Surrogate-model predictions for real and hypothetical materials:

Cs₂InBr₃ in #15
functional: ML-r²SCAN+rVV10 shifted to the HSE06 gap
birefringence at 589 nm: 0.075

ordered Zr₃In₀.₇₅Ga₀.₂₅ in #123
functional: ML-DFT (r2SCAN)
lowest plasmon: 15.5 eV

Fr3KCl4 in Cmmm
functional: ML-r²SCAN+rVV10 shifted to the HSE06 gap
refractive index at long wavelengths: 1.60

LAO in #167, H in an interstitial position
functional: ML-r²SCAN, against HSE06's band edges
defect's deepest level, from the nearer band edge: 1.43 eV

Cu₄Hf₇Te₁₆ in #166
functional: ML-hybrid DFT (HSE06)
estimated band gap with spin-orbit coupling: 0.05 eV

YMg₂In in #63
functional: ML-DFT (r2SCAN)
states at Fermi level: 0.398 per eV per atom

ZnHfF6 in Fm-3m
functional: ML-r²SCAN + spin-orbit coupling
conduction spin splitting coefficient α: 0.0000 eV Å

Sr6NiBi2 in P-62m
functional: ML-DFT (r2SCAN)
elastic constant (C33): 42 GPa

LuTi₂Zn₂Ni₂Sn₂ in #35
functional: ML-DFT (r2SCAN)
lowest plasma frequency: 1.60 eV

Zr2Pt2Al in P4/mbm
functional: ML-DFT (r2SCAN)
bulk over shear modulus: 2.95

Fr₂Ca₃Br₈ in #12
functional: ML-r²SCAN+rVV10 shifted to the HSE06 gap
onset of direct absorption at 10 per μm: 6.42 eV

C10H15As5Ag2FeI2 in P-1
functional: ML-r²SCAN+rVV10
distance to the next conduction band: 0.13 eV